Estimates for ideal, clean interfaces

Pnma PdSi(011) on Pmmn CuTe(001) by surrogate r2SCAN+rVV10 => W_sep 0.61 J m-2
Ru (0001)/VC (110) (rock salt structure) interface by surrogate r2SCAN+rVV10 (remark: this method has passed no lab check, and failed one on pairs that react) => W_sep 5.34 J m-2
ThN (111) on top of AlPO4 (0001) by surrogate r2SCAN+rVV10 (remark: this method failed a lab check: work of separation) => W_sep 2.5 J m-2
P6/mmm SrAg5(10-10) on Fm-3m AgCl(100) by surrogate r2SCAN+rVV10 (remark: this method failed a lab check: work of separation) => W_sep 1.52 J m-2
YSi (111) on top of TaC (100) by surrogate r2SCAN+rVV10 => W_sep 1.59 J m-2
SrMg2Bi2 (10-11) on top of AlTaO4 (010) by surrogate r2SCAN+rVV10 => W_sep 1.02 J m-2
AlGaAs2 (100) [zincblende (110)] on top of MgSe (100) by surrogate r2SCAN+rVV10 => W_sep 0.71 J m-2
F-43m ScNiSb(110) on Cmc21 BaMgF4(010) by surrogate r2SCAN+rVV10 => W_sep 0.86 J m-2
NbAs (101) on top of Pa (101) by surrogate r2SCAN+rVV10 => W_sep 3.64 J m-2
V (110) on top of BiInO3 (010) by surrogate r2SCAN+rVV10 (remark: this method failed a lab check: work of separation) => W_sep 3.95 J m-2
P21/m Nb2Se3(10-1) on Fd-3m Si(111) by surrogate r2SCAN+rVV10 (remark: this method failed a lab check: work of separation) => W_sep 1.18 J m-2
Cu2SnTe3 (121) on top of Hf3Al3C5 (0001) by surrogate r2SCAN+rVV10 => W_sep 1.8 J m-2